## Ga<sub>0.9375</sub>Al<sub>0.0625</sub>N–Al<sub>0.875</sub>In<sub>0.125</sub>N heterointerface grown on GaN(10−10)
ML-HSE06+SOC results
remark: this method failed a lab check
conduction band offset ΔE<sub>c</sub> (positive if lower in the first layer): 0.44 eV

## amorphous Si67W33
ML-DFT (r2SCAN) results
remark: a learned potential made the glass
formation energy E<sub>f</sub>: 0.16 eV/atom

## Ga<sub>6</sub>Ge<sub>2</sub>Se<sub>3</sub>O<sub>20</sub>(1 0 0) (Pnnm, #58), from the bulk band edges
ML-hybrid DFT (HSE06) results
ionization energy: 8.80 eV

## TaNbRhIr (I-4m2, #119)
ML-DFT (r2SCAN) results
Drude plasma energy ħΩ_p: 6.83 eV

## Cu<sub>3</sub>Au (111)/MgAl<sub>2</sub>O<sub>4</sub> (001) stack
ML-r2SCAN+rVV10 with HSE06 band edges results
Schottky barrier height for electrons: 3.50 eV

## Ca2Mg3O8 (C2/m), (22-1) surface
ML-DFT (r2SCAN) results
surface energy σ: 0.90 J/m^2

## CuU<sub>3</sub>O<sub>10</sub> (P-1, #2), one copper and one uranium atom with their lattice sites swapped, charge: 0
ML-DFT (r2SCAN) results
close anti-site pair energy: 3.06 eV

## LaSb<sub>2</sub> (P2<sub>1</sub>/c, #14)
ML-hybrid DFT (HSE06) results
predicted band gap E<sub>g</sub>: 0.05 eV